Estimated by a model fitted to DFT

surrogate r2SCAN+rVV10 predicts that FePt(101) on V3Si(100) has an interfacial work of separation of 4.5 J/m^2.
surrogate r2SCAN+rVV10 predicts that P63/mmc Co(10-11) on Pm-3m LaPb3(110) has an interfacial work of separation of 2.31 J/m^2.
surrogate r2SCAN+rVV10 gives Cs(110) on LuIr2(110) an interfacial work of separation of 1.16 J/m^2.
surrogate r2SCAN+rVV10 gives NiAl(110) on trigonal SiO2(01-11) (remark: this method failed a lab check: work of separation) an interfacial work of separation of 1.56 J/m^2.
surrogate r2SCAN+rVV10 predicts that Ti2N(110) on monoclinic MoO2(10-1) has an interfacial work of separation of 3.58 J/m^2.
surrogate r2SCAN+rVV10 predicts that the HfO2(210) (polar orthorhombic hafnia structure)–Ce(111) interface (remark: this method failed a lab check: a work of adhesion's change between two substrates) has an interfacial work of separation of 1.95 J/m^2.
surrogate r2SCAN+rVV10 gives P6/mmm BaAg5(0001) on Pm-3n W(100) an interfacial work of separation of 2.85 J/m^2.
surrogate r2SCAN+rVV10 gives Fe3Si(110) on ScRh3(110) an interfacial work of separation of 4.64 J/m^2.
surrogate r2SCAN+rVV10 gives Bi2Sn2O7(110) on K3AuO(110) an interfacial work of separation of 0.93 J/m^2.
surrogate r2SCAN+rVV10 gives R-3m Ti5Al2C3(0001) on Pm-3m PdCu3(100) an interfacial work of separation of 4.59 J/m^2.
surrogate r2SCAN+rVV10 predicts that BaMoO3(100) on Al(111) has an interfacial work of separation of 2.02 J/m^2.
surrogate r2SCAN+rVV10 gives Pm-3n V3Si(110) on P-3m1 HfTe2(0001) an interfacial work of separation of 1.76 J/m^2.